Machine-learning estimates, not calculations

[ML-r2SCAN+rVV10] Nb₄AlC₃(0001)/HfMo₂(110) stack: work of separation = 4.47 J/m²
[ML-r2SCAN+rVV10] TiGe₂(010)/TiSi₂(010) [Fddd] stack: work of separation = 2.83 J/m²
[ML-r2SCAN+rVV10] TaS₂(0001)/VB₂(101̄1) stack: work of separation = 0.98 J/m²
[ML-r2SCAN+rVV10] P4/mmm CuAu(001) on Fm-3m NaI(100) (remark: this method failed a lab check: work of separation): work of separation = 0.66 J/m²
[ML-r2SCAN+rVV10] RbHoS₂(0001)/K₂PtCl₄(001) stack: work of separation = 0.67 J/m²
[ML-r2SCAN+rVV10] Rh(110)/CuAlSe₂(101) stack (remark: this method failed a lab check: work of separation): work of separation = 2.34 J/m²
[ML-r2SCAN+rVV10] AlPO₄(0001)/MgTiO₃(0001) stack: work of separation = 2.16 J/m²
[ML-r2SCAN+rVV10] VN(100)/HfH₂(112) stack: work of separation = 2.38 J/m²